Machine-learning estimates, not calculations

With estimated HSE06, we obtain for the Y_Zr-Mn_i pair in monoclinic ZrO2 (remark: shallow levels aren't counted) a ε(+1/0) referenced to the valence band edge of 2.94 eV.
With ML-HSE06, we obtain for a single Se atom replacing O directly beside Sn substituting for Si in α-quartz SiO2 a binding energy (positive if they attract) (Fermi level at the conduction band's bottom) of 0.78 eV.
With estimated HSE06, we obtain for the W_Hf-Y_Hf complex in hafnon, HfSiO4 a binding energy (positive if they attract) (W_Hf(-3) + Y_Hf(-1) → W_Hf–Y_Hf(-4)) of -0.84 eV.
Calculations on the As_Ga-P_N pair in wurtzite GaN with surrogate HSE06 yield a E_B (neutral) of 0.76 eV.
Calculations on the Cd_Hf-La_Hf pair in m-HfO2 with estimated HSE06 yield an association energy for Cd_Hf(0) + La_Hf(-1) → Cd_Hf–La_Hf(-1) of 0.96 eV.
With ML-estimated HSE06, we obtain for Cd on Ga's site next to Ge on In's site in In0.5Ga0.5As, with In and Ga in alternate (001) planes (the real alloy is mostly random) a binding energy (positive if they attract) (between neutral defects) of 0.97 eV.
With surrogate HSE06, we obtain for a Ge_Si substitution next to Pt substituting for Si in diamond cubic Si (Fd-3m) a binding energy of the 0 complex of 0.1 eV.
With ML-estimated HSE06, we obtain for the As_In-W_Zn complex in InGaZnO4 (P2/m) (an ordered alloy) a charge-conserving binding energy for As_In(+2) + W_Zn(+4) → As_In–W_Zn(+6) of -1.67 eV.
With ML-HSE06, we obtain for a nearest-neighbor pair of substitutional scandium on the zinc sublattice and boron replacing a zinc atom in wurtzite ZnO (P63mc) a binding energy (positive if they attract) (B_Zn(+1) + Sc_Zn(+1) → B_Zn–Sc_Zn(+2)) of -0.31 eV.
Calculations on one Ga atom in place of a host In atom and the Na interstitial side by side in bixbyite In2O3 with ML-estimated HSE06 yield a binding energy (positive if they attract) (Fermi level at mid-gap) of 0.23 eV.
With estimated HSE06, we obtain for the 1NN complex of the Mg_C substitutional defect with the H_i defect in 4H-SiC a binding energy (positive if they attract) (Fermi level at the valence band's top) of 0.49 eV.
Calculations on In occupying one Al site with one S atom in place of a host N atom as its nearest neighbour in wurtzite AlN with ML-HSE06 yield a Fermi-level-dependent binding energy at the conduction band's bottom of 0.3 eV.
With surrogate HSE06, we obtain for the nearest-neighbour configuration of the Si-on-Sn substitution and the Na-on-Sn substitution in romarchite (SnO) an energy gain upon Na_Sn(-1) + Si_Sn(0) + h⁺ → Na_Sn–Si_Sn(0) of 0.3 eV.
Calculations on a nearest-neighbor pair of a Fe_i interstitial and Sb at a Ge site in zinc-blende SiGe (F-43m) (an ordered alloy) with ML-predicted HSE06 yield a binding energy with pair and constituents neutral of 0.07 eV.
Calculations on interstitially diffusing He in charge state +2 in CdTe (F-43m) (zinc-blende) with surrogate HSE06 yield a migration enthalpy of 0.7 eV.
Calculations on N on B's site next to Na on B's site in bulk hexagonal BN with ML-HSE06 (remark: shallow levels aren't counted) yield a ε(+1/0) measured down from the conduction band edge of 4.41 eV.